formula & symmetry & case & method & result \\
\hline
LiYIn2GaAsS5 & P-1 & at 300 K & ML-r2SCAN & isotopically pure lattice thermal conductivity 2.52 W/(m K) \\
BaCaAgSb & F$\bar{4}$3m & at 300 K & ML-r²SCAN+rVV10 & isotopically pure lattice thermal conductivity 0.89 W/(m K) \\
Zn2TiSnO6 & P21/c & temperature: 300 & ML-r2SCAN & mean lattice thermal conductivity with one isotope of each element at 300 K by the Boltzmann equation in r2SCAN 3.8 W/(m K) \\
C$_{17}$H$_{12}$N$_2$O & Iba2 & at 300 K & ML-r2SCAN & isotopically pure lattice thermal conductivity 1.71 W/(m K) \\
K$_2$ZrAg$_3$PSe$_8$ & P4$_2$/mcm & temperature: 300 & ML-r²SCAN+rVV10 & mean lattice thermal conductivity with one isotope of each element at 300 K by the Boltzmann equation in r2SCAN 0.38 W/(m K) \\
Pr$_2$Pt$_2$O$_5$ & Pm & at 300 K & ML-r2SCAN & isotopically pure lattice thermal conductivity 6.8 W/(m K) \\
MgGaAlO$_4$ & Cmcm & - & ML-r2SCAN & mean lattice thermal conductivity with one isotope of each element at 300 K by the Boltzmann equation in r2SCAN 28.9 W/(m K) \\
Sr$_2$FeNbO$_6$ & C2/m & at 300 K & ML-r2SCAN & isotopically pure lattice thermal conductivity 3.06 W/(m K) \\
NdInAsO & R$\bar{3}$m & at 300 K & ML-r2SCAN & isotopically pure lattice thermal conductivity 6.6 W/(m K) \\
FrPdIO$_6$ & R3 & at 300 K & ML-r²SCAN+U & isotopically pure lattice thermal conductivity 5.3 W/(m K) \\
CaSb2O2F8 & Pcca & at 300 K & ML-r²SCAN+rVV10 & isotopically pure lattice thermal conductivity 1.22 W/(m K) \\
InCl$_3$ & Cmcm & at 300 K & ML-r2SCAN & isotopically pure lattice thermal conductivity 2.13 W/(m K) \\
Mg$_5$Ge$_2$PtSO$_{14}$ & P2$_1$ & at 300 K & ML-r2SCAN & isotopically pure lattice thermal conductivity 8.6 W/(m K) \\
InAl$_3$Te$_6$ & P3$_1$ & - & ML-r2SCAN & mean lattice thermal conductivity with one isotope of each element at 300 K by the Boltzmann equation in r2SCAN 1.97 W/(m K) \\
Li$_3$Nb$_3$CoRu$_4$Ge$_4$ & R3m & temperature: 300 & ML-r2SCAN & mean lattice thermal conductivity with one isotope of each element at 300 K by the Boltzmann equation in r2SCAN 13.1 W/(m K) \\
Zn$_5$Sn$_3$VN$_9$ & P2$_1$ & at 300 K & ML-r2SCAN & isotopically pure lattice thermal conductivity 30.6 W/(m K) \\
Tl$_2$Ta$_4$O$_{11}$ & C2/c & - & ML-r2SCAN & mean lattice thermal conductivity with one isotope of each element at 300 K by the Boltzmann equation in r2SCAN 1.75 W/(m K) \\
Gd$_2$O$_2$ICl & P4mm & at 300 K & ML-r2SCAN & isotopically pure lattice thermal conductivity 4.3 W/(m K) \\
CdIn2Se4 & I-4 & at 300 K & ML-r²SCAN+rVV10 & isotopically pure lattice thermal conductivity 3.7 W/(m K) \\
SrNd$_2$O$_4$ & Pnma & - & ML-r²SCAN+rVV10 & mean lattice thermal conductivity with one isotope of each element at 300 K by the Boltzmann equation in r2SCAN 2.46 W/(m K) \\
PtSbAs & P213 & temperature: 300 & ML-r2SCAN & mean lattice thermal conductivity with one isotope of each element at 300 K by the Boltzmann equation in r2SCAN 18.9 W/(m K) \\
Zn$_2$ScTi$_2$TaO$_{10}$ & Pbcm & temperature: 300 & ML-r2SCAN & mean lattice thermal conductivity with one isotope of each element at 300 K by the Boltzmann equation in r2SCAN 3.6 W/(m K) \\
In4SnSe7 & Pc & at 300 K & ML-r²SCAN+rVV10 & isotopically pure lattice thermal conductivity 0.52 W/(m K) \\
ZrSbO$_4$ & P$\bar{1}$ & - & ML-r2SCAN & mean lattice thermal conductivity with one isotope of each element at 300 K by the Boltzmann equation in r2SCAN 2.00 W/(m K) \\
Rb$_4$Au$_2$AsP & Amm2 & temperature: 300 & ML-r2SCAN & mean lattice thermal conductivity with one isotope of each element at 300 K by the Boltzmann equation in r2SCAN 0.63 W/(m K) \\
Cs$_3$K$_6$MgTa$_3$Te$_{13}$ & P2$_1$ & temperature: 300 & ML-r²SCAN+rVV10 & mean lattice thermal conductivity with one isotope of each element at 300 K by the Boltzmann equation in r2SCAN 0.240 W/(m K) \\
CsCrSbTe$_4$ & Pbcm & temperature: 300 & ML-r2SCAN & mean lattice thermal conductivity with one isotope of each element at 300 K by the Boltzmann equation in r2SCAN 0.71 W/(m K) \\
CaNb2O6 & P-31m & temperature: 300 & ML-r2SCAN & mean lattice thermal conductivity with one isotope of each element at 300 K by the Boltzmann equation in r2SCAN 4.8 W/(m K) \\
SrSn(LaO3)2 & R-3 & at 300 K & ML-r2SCAN & isotopically pure lattice thermal conductivity 1.87 W/(m K) \\
RbLaO$_2$ & Pmmm & at 300 K & ML-r2SCAN & isotopically pure lattice thermal conductivity 4.3 W/(m K) \\
Ba2HBr2F & P4/nmm & at 300 K & ML-r2SCAN & isotopically pure lattice thermal conductivity 2.13 W/(m K) \\
Mg$_2$InO$_3$ & Pn$\bar{3}$m & at 300 K & ML-r²SCAN+U & isotopically pure lattice thermal conductivity 9.5 W/(m K) \\